Properties predicted by machine learning for real and hypothetical materials:

formula & theory & remark & work of separation [J/m²] \\
\hline
bilayer Sr$_2$FeO$_3$I & ML-r2SCAN+rVV10 & this method failed a lab check & 0.295 \\
two-layer 1T-Ta$_2$CS$_2$ & ML-r2SCAN+rVV10 & this method failed a lab check & 0.380 \\
bilayer Ta$_2$CSe$_2$ & ML-r2SCAN+rVV10 & this method failed a lab check & 0.382 \\
bilayer CrSb$_2$F$_{12}$ & ML-r2SCAN+rVV10 & this method failed a lab check & 0.285 \\
bilayer Nb$_2$Te$_6$Br & ML-r2SCAN+rVV10 & this method failed a lab check & 0.314 \\
bilayer TlGeTe$_3$ & ML-r2SCAN+rVV10 & this method failed a lab check & 0.318 \\
bilayer Zr$_2$PS$_2$ & ML-r2SCAN+rVV10 & this method failed a lab check & 0.327 \\
bilayer CoCl$_2$ & ML-r2SCAN+rVV10 & this method failed a lab check & 0.207 \\
bilayer HfTeS & ML-r2SCAN+rVV10 & this method failed a lab check & 0.278 \\
bilayer Fe$_3$Se$_4$ & ML-r2SCAN+rVV10 & this method failed a lab check & 0.378 \\
bilayer HfP$_2$S$_6$ & ML-r2SCAN+rVV10 & this method failed a lab check & 0.233 \\
bilayer MnSiS$_3$ & ML-r2SCAN+rVV10 & this method failed a lab check & 0.250 \\
bilayer ZrBr2 & ML-r2SCAN+rVV10 & this method failed a lab check & 0.250 \\
bilayer ZrTe & ML-r2SCAN+rVV10 & this method failed a lab check & 0.493 \\
bilayer SbI(OH)2 (group 62) & ML-r2SCAN+rVV10 & this method failed a lab check & 0.418 \\
bilayer MnBi2Te4 & ML-r2SCAN+rVV10 & this method failed a lab check & 0.301 \\
bilayer TaPd$_2$Se$_3$ & ML-r2SCAN+rVV10 & this method failed a lab check & 0.368 \\
two-layer phosphorus & ML-r2SCAN+rVV10 & this method failed a lab check & 0.374 \\
bilayer Ni2Al2Se5 & ML-r2SCAN+rVV10 & this method failed a lab check & 0.288 \\
bilayer CuS$_2$Cl & ML-r2SCAN+rVV10 & this method failed a lab check & 0.273 \\
bilayer ZnC4H2O4(H2O)2 & ML-r2SCAN+rVV10 & this method failed a lab check & 0.621 \\
bilayer HfTiSe4 & ML-r2SCAN+rVV10 & this method failed a lab check & 0.306 \\
bilayer Sr2FeO3Br & ML-r2SCAN+rVV10 & this method failed a lab check & 0.324 \\
bilayer SnBi$_2$Te$_4$ & ML-r2SCAN+rVV10 & this method failed a lab check & 0.310 \\
bilayer GeSiSe$_3$ & ML-r2SCAN+rVV10 & this method failed a lab check & 0.281 \\
bilayer VIrTe$_4$ & ML-r2SCAN+rVV10 & this method failed a lab check & 0.413 \\
bilayer InAlTe & ML-r2SCAN+rVV10 & this method failed a lab check & 0.283 \\
bilayer V$_3$TeI$_7$ & ML-r2SCAN+rVV10 & this method failed a lab check & 0.233 \\
bilayer MnSb$_2$S$_4$ & ML-r2SCAN+rVV10 & this method failed a lab check & 0.329 \\
bilayer AlNbTe5 & ML-r2SCAN+rVV10 & this method failed a lab check & 0.308 \\
bilayer HgPSe$_3$ & ML-r2SCAN+rVV10 & this method failed a lab check & 0.272 \\
bilayer NaSbO$_2$ & ML-r2SCAN+rVV10 & this method failed a lab check & 0.317 \\